Estimates, from a fitted model

The material of interest, Na$_{2}$PdO$_{2}$, has an ML-estimated highest phonon frequency of 537 cm⁻¹.
The material of interest, rhombohedral Pr$_{4}$CrGa$_{3}$O$_{12}$ (R32), has an ML-estimated highest phonon frequency of 797 cm⁻¹.
The material of interest, Cu$_{3}$SeS$_{3}$Cl, has an ML-estimated highest phonon frequency of 379 cm⁻¹.